{"formula": "Ca2SnS2Br4", "sg": "P-3m1", "xc": "an ML model of an independent-particle absorption spectrum (r²SCAN+rVV10, shifted to HSE06's gap)", "optical birefringence at 589 nm": 0.086}
{"formula": "monoclinic Ag2ZnPtS4", "sg": "P2/c", "xc": "ML-r²SCAN+rVV10 shifted to the HSE06 gap", "optical birefringence at 589 nm": 0.56}
{"formula": "orthorhombic B6O3N4", "sg": "Fdd2", "xc": "ML-r²SCAN shifted to the HSE06 gap", "optical birefringence at 589 nm": 0.31}
{"formula": "rhombohedral CrNb3(PO4)6", "sg": "R3", "xc": "ML-r²SCAN+U shifted to the HSE06 gap", "optical birefringence at 589 nm": 0.0125}
{"formula": "orthorhombic BaHg3ZnTe5", "sg": "P212121", "xc": "ML-r²SCAN+rVV10 shifted to the HSE06 gap", "optical birefringence at 589 nm": 0.55}
{"formula": "monoclinic C8H8Mg2Mo4N4O13", "sg": "P21", "xc": "ML-r²SCAN+rVV10 shifted to the HSE06 gap", "optical birefringence at 589 nm": 0.187}
{"formula": "monoclinic CaDy2TaGaO8", "sg": "P21/c", "xc": "ML-r²SCAN shifted to the HSE06 gap", "optical birefringence at 589 nm": 0.039}
{"formula": "Sr4CrPaO8", "sg": "Cmmm", "xc": "ML-r²SCAN+U shifted to the HSE06 gap", "optical birefringence at 589 nm": 0.041}
{"formula": "orthorhombic ScAg4Bi3Te8", "sg": "Ama2", "xc": "ML-r²SCAN+rVV10 shifted to the HSE06 gap", "optical birefringence at 589 nm": 0.86}
{"formula": "orthorhombic Ba3LiBiTe3", "sg": "Pca21", "xc": "ML-r²SCAN+rVV10 shifted to the HSE06 gap", "optical birefringence at 589 nm": 0.58}
{"formula": "CdPbBr6", "sg": "R-3m", "xc": "ML-r²SCAN+rVV10 shifted to the HSE06 gap", "optical birefringence at 589 nm": 0.218}
{"formula": "LaMg2VN4", "sg": "Pmn21", "xc": "ML-r²SCAN shifted to the HSE06 gap", "optical birefringence at 589 nm": 0.086}
{"formula": "BaCa2Po3", "sg": "P-3m1", "xc": "ML-r²SCAN+rVV10 shifted to the HSE06 gap", "optical birefringence at 589 nm": 0.0212}
{"formula": "tetragonal Zn2TeSe", "sg": "I-42d", "xc": "ML-r²SCAN shifted to the HSE06 gap", "optical birefringence at 589 nm": 0.0077}
{"formula": "rhombohedral TaNb3(MoO4)6", "sg": "R3", "xc": "ML-r²SCAN shifted to the HSE06 gap", "optical birefringence at 589 nm": 0.214}
{"formula": "monoclinic Rb2Ag2BaBr6", "sg": "C2/m", "xc": "ML-r²SCAN+rVV10 shifted to the HSE06 gap", "optical birefringence at 589 nm": 0.069}
{"formula": "trigonal Li8Mg3MnGa4F28", "sg": "P3121", "xc": "ML-r²SCAN+U shifted to the HSE06 gap", "optical birefringence at 589 nm": 0.0047}
{"formula": "Sr5Mg3Te8", "sg": "R-3m", "xc": "ML-r²SCAN+rVV10 shifted to the HSE06 gap", "optical birefringence at 589 nm": 0.0077}
{"formula": "Tl3BeCl5", "sg": "I4/mcm", "xc": "ML-r²SCAN+rVV10 shifted to the HSE06 gap", "optical birefringence at 589 nm": 0.0236}
{"formula": "orthorhombic Sm2HfO5", "sg": "Pnma", "xc": "ML-r²SCAN shifted to the HSE06 gap", "optical birefringence at 589 nm": 0.0140}
{"formula": "monoclinic Cs2KU2Ge4O14", "sg": "P2/m", "xc": "ML-r²SCAN+U shifted to the HSE06 gap", "optical birefringence at 589 nm": 0.054}
{"formula": "orthorhombic RbCu2H3", "sg": "Cmcm", "xc": "ML-r²SCAN shifted to the HSE06 gap", "optical birefringence at 589 nm": 0.56}
{"formula": "triclinic Pt28H24N8O10Zn", "sg": "P-1", "xc": "ML-r²SCAN+rVV10 shifted to the HSE06 gap", "optical birefringence at 589 nm": 0.43}
{"formula": "monoclinic H2UI4F2", "sg": "C2/m", "xc": "ML-r²SCAN+U shifted to the HSE06 gap", "optical birefringence at 589 nm": 0.37}
{"formula": "monoclinic C14H8ClPdN5O4", "sg": "Cc", "xc": "ML-r²SCAN+rVV10 shifted to the HSE06 gap", "optical birefringence at 589 nm": 0.43}
{"formula": "KNaBa2(BO3)2", "sg": "P1", "xc": "ML-r²SCAN shifted to the HSE06 gap", "optical birefringence at 589 nm": 0.044}
{"formula": "tetragonal SrCrRhO4", "sg": "I-42m", "xc": "ML-r²SCAN shifted to the HSE06 gap", "optical birefringence at 589 nm": 0.26}
{"formula": "orthorhombic YLiMgTe3", "sg": "Cmcm", "xc": "ML-r²SCAN+rVV10 shifted to the HSE06 gap", "optical birefringence at 589 nm": 0.175}
{"formula": "rhombohedral K4LiBr5", "sg": "R-3m", "xc": "ML-r²SCAN+rVV10 shifted to the HSE06 gap", "optical birefringence at 589 nm": 0.0026}
{"formula": "triclinic C8H8Cu2Mo4N4O13", "sg": "P-1", "xc": "ML-r²SCAN+rVV10 shifted to the HSE06 gap", "optical birefringence at 589 nm": 0.67}
{"formula": "orthorhombic Rb3InS4", "sg": "Imm2", "xc": "ML-r²SCAN+U shifted to the HSE06 gap", "optical birefringence at 589 nm": 0.151}
{"formula": "orthorhombic antimony trioxide", "sg": "Pccn", "xc": "ML-r²SCAN shifted to the HSE06 gap", "optical birefringence at 589 nm": 0.132}